# Approximate values from a learned model for known or invented materials (not first-principles results)

| crystal | space group | functional | E_surf [J/m^2] |
|---|---|---|---|
| CaPd2Ga2 (001) | #123 | ML-DFT (r2SCAN) | 1.0 |